Task: estimate the ML-r2SCAN+rVV10 result for the (31-2) surface of monoclinic Au2K2P2Se6 [C2/m] (from the bulk band edges).
Answer: ionization energy 5.18 eV

Q: What does ML-r2SCAN give for CaHf4Ga2 [P4/nbm]?
A: The plasma frequency is 2.81 eV.

Task: estimate the ML-r2SCAN+rVV10 with HSE06 band edges result for an orthorhombic PtGe2 (101) contact to cubic CdS (110) (remark: this method failed a lab check).
Answer: electron barrier 0.40 eV

Q: What does ML-HSE06 give for a silicon-for-aluminum substitution in rhombohedral LAO (LaAlO3) [R-3c] (remark: further charges may be stable)?
A: The transition level above valence band (+1/0) is 5.30 eV.

Q: What does ML-HSE06 give for trigonal Ni2ZrHfTeSe [P3]?
A: The estimated band gap is 0.08 eV.

Task: estimate the ML-r2SCAN result for the (10-17) surface of rhombohedral Ag3Pd4 [R-3m].
Answer: work function 4.85 eV

Task: estimate the ML-r2SCAN result for MgBrCl [P-1].
Answer: electronic permittivity 2.97

Q: What does ML-r2SCAN with HSE06 band edges give for Ba on Sc's site in Ba2Sc2(B2O5)(BO3)2 [C2/c] (in the growth that favours it most) (remark: further charges may be stable)?
A: The formation energy with Fermi level in mid gap is 1.57 eV.